Surrogate-model predictions

film of cubic Pt(100) on tetragonal K$_{2}$MgH$_{4}$(001)
functional: ML-r2SCAN+rVV10
remark: this method failed a lab check: work of separation
work of separation (WoS): 1.55 J m⁻²

film of orthorhombic Nb$_{2}$B$_{3}$(010) on tetragonal RuO$_{2}$(110)
functional: ML-r2SCAN+rVV10
work of separation (WoS): 4.51 J m⁻²

film of rhombohedral RbErO$_{2}$(10-14) on trigonal La$_{2}$O$_{3}$(0001)
functional: ML-r2SCAN+rVV10
work of separation (WoS): 1 J m⁻²

P-31m Ta2N(11-2-1) on P-62m TaN(11-20)
functional: ML-r2SCAN+rVV10
work of separation (WoS): 4.05 J m⁻²

film of orthorhombic TlF$_{3}$(101) on cubic MnS(100)
functional: ML-r2SCAN+rVV10
work of separation (WoS): 1.62 J m⁻²

film of cubic TiCoSb(110) on TiO$_{2}$(110) [P4$_{2}$/mnm]
functional: ML-r2SCAN+rVV10
work of separation (WoS): 1.22 J m⁻²

film of monoclinic MoO$_{2}$(010) on hexagonal V$_{2}$AlC(0001)
functional: ML-r2SCAN+rVV10
work of separation (WoS): 4.38 J m⁻²

Pm-3m YB6(110) on C2/m Nb2Se(001)
functional: ML-r2SCAN+rVV10
work of separation (WoS): 1.41 J m⁻²

film of cubic ScPt$_{3}$(111) on tetragonal NbGa$_{3}$(101)
functional: ML-r2SCAN+rVV10
work of separation (WoS): 3.64 J m⁻²

film of orthorhombic BaAg$_{2}$(011) on orthorhombic TaNi$_{3}$(010)
functional: ML-r2SCAN+rVV10
work of separation (WoS): 2.49 J m⁻²

Pt(111)/B-terminated aluminium diboride-structured ZrB$_{2}$(0001) interface
functional: ML-r2SCAN+rVV10
remark: this method has passed no lab check, and failed one on pairs that react
interfacial cleavage energy: 4.69 J m⁻²

film of tetragonal TiAl(101) on cubic Ca(100)
functional: ML-r2SCAN+rVV10
work of separation (WoS): 1.76 J m⁻²

Pm-3m TiIr3(111) on P63/mmc Ta2AlC(0001)
functional: ML-r2SCAN+rVV10
work of separation (WoS): 6.12 J m⁻²

Cmcm NiB(110) on P-3m1 Nd2O2S(0001)
functional: ML-r2SCAN+rVV10
remark: this method failed a lab check: work of separation
work of separation (WoS): 1.36 J m⁻²

film of hexagonal Ru(10-11) on tetragonal W$_{5}$Si$_{3}$(100)
functional: ML-r2SCAN+rVV10
work of separation (WoS): 3.91 J m⁻²

R-3 CaPdF6(01-12) on P63/mmc LiNbO2(0001)
functional: ML-r2SCAN+rVV10
work of separation (WoS): 2.48 J m⁻²

film of tetragonal W$_{2}$B(101) on hexagonal InN(10-10)
functional: ML-r2SCAN+rVV10
remark: this method failed a lab check: work of separation
work of separation (WoS): 3.2 J m⁻²

film of tetragonal MnIr(101) on cubic Mo(110)
functional: ML-r2SCAN+rVV10
work of separation (WoS): 4.74 J m⁻²

film of cubic Nb(110) on tetragonal SrNb$_{4}$O$_{6}$(001)
functional: ML-r2SCAN+rVV10
work of separation (WoS): 2.08 J m⁻²

film of cubic ZrIr$_{3}$(111) on hexagonal LaGa$_{2}$(0001)
functional: ML-r2SCAN+rVV10
work of separation (WoS): 3.68 J m⁻²

Fd-3m MgCu2(100) on Fm-3m Ca(100)
functional: ML-r2SCAN+rVV10
work of separation (WoS): 1.87 J m⁻²

film of tetragonal Zr$_{2}$Ni(110) on cubic LaRh$_{2}$(111)
functional: ML-r2SCAN+rVV10
work of separation (WoS): 4.02 J m⁻²

I41/amd WB(112) on Pm-3m VTc(100)
functional: ML-r2SCAN+rVV10
work of separation (WoS): 5.71 J m⁻²

film of W(110) [Pm-3n] on cubic Ta$_{3}$Al$_{2}$C(110)
functional: ML-r2SCAN+rVV10
work of separation (WoS): 5.54 J m⁻²